* silver tungstate (space group Fd-3m): ML-r²SCAN, quasi-harmonic to first order mean linear thermal expansion at 300 K by r2SCAN 12 10⁻⁶/K
* a-Hf0.81Al0.1Zr0.09O1.95: ML-r²SCAN with HSE06's shift (remark: a learned potential made the glass; this method failed a lab check) estimated Tauc gap 5.4 eV